Within ML-r²SCAN, Ga3Al7 in C2/m is found to have a ΔE_f of 0.08 eV per atom.

MgGa₂S₄ in I4̄ was studied in ML-r²SCAN, where its CBM effective mass equals 0.33 m_e.

A (114)-oriented surface of MgPd₂Al in P4/mmm was studied in ML-r²SCAN, where its r²SCAN adsorption energy of C equals 3.49 eV.

Interstitial H in PbZrI6 in P-31c was studied in an ML model of the study of a defect (r2SCAN+rVV10, against HSE06's band edges) (remark: further charges may be stable), where its defect formation enthalpy at mid-gap E_F under the growth conditions most favourable to the defect equals 1.75 eV.

Within ML-LDA, Ca₄NbSnMoN₇ in P1̄ is found to have a predicted band-gap energy of 0.08 eV.

A (131̄)-oriented surface of Ag₂Ni₂SeO₆ in C2/m (from the bulk band edges) was studied in ML-HSE06, where its VBM depth below vacuum equals 6.27 eV.

Within ML-r2SCAN+U and HSE06, NbMnO₃ in P6₃cm is found to have a low-frequency dielectric constant of 20.7.

Within ML-HSE06, Cd-site In in Cd₄SeS₃ in Pmn2₁ (remark: further charges may be stable) is found to have a transition level ε(+/0) measured from the VBM of 2.01 eV.

TlMnSnBr₅ in C2/c was studied in ML-r2SCAN+U+rVV10, where its ΔE_f equals -0.94 eV per atom.

Li₂Se(111)/Bi₂GeTe₄(0001) was studied in ML-r2SCAN+rVV10 (remark: this method failed a lab check), where its work of separation equals 0.28 J/m2.

Within ML-r²SCAN, Hf₆CuC₄ in Cmcm is found to have a ΔE_f of -0.87 eV per atom.

Within ML-r2SCAN+rVV10, I4/mmm HfH2(101) on Im-3m Cr(100) (remark: this method failed a lab check) is found to have a work of separation of 2.78 J/m2.

Ba4SbAsS in Cmcm was studied in ML-r2SCAN+rVV10, where its m_h* equals 0.56 m_e.

BiGa3Te6 in Pm was studied in ML-GW (G₀W₀@r2SCAN), where its predicted band-gap energy equals 1.16 eV.

Na₂PbMnBr₆ in R3 was studied in ML-r2SCAN+U+rVV10, where its CBM effective mass equals 2.43 m_e.

Zn₆AuPb in P4/mmm was studied in ML-r²SCAN, where its ΔE_f equals 0.04 eV per atom.